These calculated values have been blurred a little, so none is exact

compound  symmetry  case  method  remark  result
4H-SiC  -  complex of B on the Si site and a missing Si atom  approximate HSE06  B_Si–v_Si can rearrange into a lower defect; v_Si can rearrange into a lower defect  fixed-charge binding energy (q = -1) -0.15 eV
monoclinic HfO2  -  C on O's site next to Ca on Hf's site  approximate HSE06  -  binding energy (positive if they attract) (C_O(+1) + Ca_Hf(-2) → C_O–Ca_Hf(-1)) 0.91 eV
monoclinic ZrO2  P21/c  first-neighbour pair formed by a single Cl atom replacing O and a single Si atom replacing Zr  approximate HSE06  Cl_O–Si_Zr(+5) can rearrange into a lower defect; Cl_O–Si_Zr(+5) may not be converged; the host may rearrange around Cl_O–Si_Zr(+5); the host may rearrange around Cl_O(+3)  complex binding energy for total charge +5 0.6 eV